Output of a DFT surrogate (not calculations)

Calculations on Sr(Sc) in Sr3CaSc8Si4O24 [P-1] with ML-DD-RSH-CAM (remark: further charges may be stable) yield a transition level above valence band (0/-1) of 2.03 eV.
Calculations on O(i) in Fe3CrO6 [Ia-3] with ML-hybrid DFT (HSE06) (remark: further charges may be stable) yield a transition level above valence band (0/-1) of 1.89 eV.
With ML-r²SCAN+rVV10 with HSE06 band edges, we obtain for Li(Zn) in ZnBeTe2 [Pmn21] (remark: further charges may be stable) a transition level above valence band (0/-1) of 0.04 eV.
With ML-DD-RSH-CAM, we obtain for Br(S) in Cu2HgSiTe3S [Cm] (remark: further charges may be stable) a transition level above valence band (0/-1) of 0.93 eV.
With ML-hybrid DFT (HSE06), we obtain for v(Hg) in Cs2CeHg2S5 [P2/c] (remark: further charges may be stable) a transition level above valence band (0/-1) of 0.92 eV.
With ML-r²SCAN with HSE06 band edges, we obtain for B(i) in boron trisulfide [Cc] (remark: further charges may be stable) a transition level above valence band (0/-1) of 2.25 eV.
With ML-r²SCAN with HSE06 band edges, we obtain for N(Se) in As2Ge3Se3 [R-3] (remark: further charges may be stable) a transition level above valence band (0/-1) of 0.21 eV.
Calculations on Sr(Ba) in barium difluoride [Fm-3m] with ML-hybrid DFT (HSE06) (remark: further charges may be stable) yield a transition level above valence band (0/-1) of 8.40 eV.
Calculations on S(F) in silver tetrafluoroaurate [I4/mcm] with ML-hybrid DFT (HSE06) (remark: further charges may be stable) yield a transition level above valence band (0/-1) of 1.82 eV.
With ML-r²SCAN+rVV10 with HSE06 band edges, we obtain for Va(K) in potassium trivanadate [Pc] (remark: further charges may be stable) a transition level above valence band (0/-1) of 0.97 eV.
With ML-r²SCAN with HSE06 band edges, we obtain for Mg(In) in In3AlO6 [R-3] (remark: further charges may be stable) a transition level above valence band (0/-1) of 1.08 eV.
With ML-r²SCAN+rVV10 with HSE06 band edges, we obtain for Nb(Ag) in Ag3NbTe4 [P-43m] (remark: further charges may be stable) a transition level above valence band (0/-1) of 1.32 eV.
Calculations on C(O) in copper(I) gallium oxide [R-3m] with ML-hybrid DFT (HSE06) (remark: further charges may be stable) yield a transition level above valence band (0/-1) of 1.17 eV.
Calculations on P on Si's site in Cu2BeSiS4 [I-42m] with ML-r²SCAN with HSE06 band edges (remark: further charges may be stable) yield a transition level above valence band (0/-1) of 1.46 eV.
With ML-r²SCAN with HSE06 band edges, we obtain for Os on O's site in LaOS [Cmce] (remark: further charges may be stable) a transition level above valence band (0/-1) of 0.93 eV.
Calculations on Be on B's site in LiGeBO4 [I-4] with ML-hybrid DFT (HSE06) (remark: further charges may be stable) yield a transition level above valence band (0/-1) of 1.27 eV.
With ML-hybrid DFT (HSE06), we obtain for I(Se) in RuPSe [P21/c] (remark: further charges may be stable) a transition level above valence band (0/-1) of 0.68 eV.
With ML-hybrid DFT (HSE06), we obtain for Al(N) in ScAl7N8 [Cm] (remark: further charges may be stable) a transition level above valence band (0/-1) of 4.13 eV.
Calculations on Co on Mg's site in MgHgSe2 [Pmn21] with ML-r²SCAN+rVV10 with HSE06 band edges (remark: further charges may be stable) yield a transition level above valence band (0/-1) of 1.73 eV.
Calculations on Ti on Sn's site in K2Au2SnS4 [P-1] with ML-hybrid DFT (HSE06) (remark: further charges may be stable) yield a transition level above valence band (0/-1) of 2.23 eV.
With ML-r²SCAN with HSE06 band edges, we obtain for a vanadium-on-Cu antisite in VCu3Pd2S2 [C2221] (remark: further charges may be stable) a transition level above valence band (0/-1) of 0.85 eV.
With ML-r²SCAN+rVV10 with HSE06 band edges, we obtain for Ni(Al) in lithium aluminum diselenide [I-42d] (remark: further charges may be stable) a transition level above valence band (0/-1) of 1.62 eV.
With ML-r²SCAN with HSE06 band edges, we obtain for Li(Zn) in BaZn2As2 [Pnma] (remark: further charges may be stable) a transition level above valence band (0/-1) of 0.02 eV.
With ML-r²SCAN+rVV10 with HSE06 band edges, we obtain for Mg(Y) in YSc2In3Se6 [C2/m] (remark: further charges may be stable) a transition level above valence band (0/-1) of 0.00 eV.
Calculations on interstitial H in Al2Mo3O12 [Pbcn] with ML-hybrid DFT (HSE06) (remark: further charges may be stable) yield a transition level above valence band (0/-1) of 5.09 eV.
Calculations on O(As) in HgIn4As4Se [R3m] with ML-r²SCAN+rVV10 with HSE06 band edges (remark: further charges may be stable) yield a transition level above valence band (0/-1) of 0.53 eV.
Calculations on Co(Mg) in Sr3Mg2Cu2As4 [P-3m1] with ML-r²SCAN with HSE06 band edges (remark: further charges may be stable) yield a transition level above valence band (0/-1) of 0.47 eV.
Calculations on Nb on Zr's site in Pb2ZrTiO6 [R3m] with ML-r²SCAN with HSE06 band edges (remark: further charges may be stable) yield a transition level above valence band (0/-1) of 3.43 eV.
With ML-hybrid DFT (HSE06), we obtain for O(i) in Y3SbO3 [C2/m] (remark: further charges may be stable) a transition level above valence band (0/-1) of 0.01 eV.
Calculations on v(Li) in Li2MnSiSe4 [Pmn21] with ML-hybrid DFT (HSE06) (remark: further charges may be stable) yield a transition level above valence band (0/-1) of 0.51 eV.
With ML-r²SCAN with HSE06 band edges, we obtain for Cd on Al's site in La3CdAlS7 [P63] (remark: further charges may be stable) a transition level above valence band (0/-1) of 0.53 eV.
Calculations on Se(Sn) in Au2SnSe3 [Cc] with ML-r²SCAN with HSE06 band edges (remark: further charges may be stable) yield a transition level above valence band (0/-1) of 0.81 eV.